Estimates for ideal, clean interfaces

| crystal | theory | remark | work of separation [J/m²] |
|---|---|---|---|
| P63/mmc Mg(0001) on R-3 La4Ti3O12(01-12) | estimated r2SCAN+rVV10 | this method failed a lab check: work of separation | 1.12 |
| film of Ta3N5(001) [Cmcm] on HfZrO4(110) [P-1] [baddeleyite (110)] | estimated r2SCAN+rVV10 | - | 2.51 |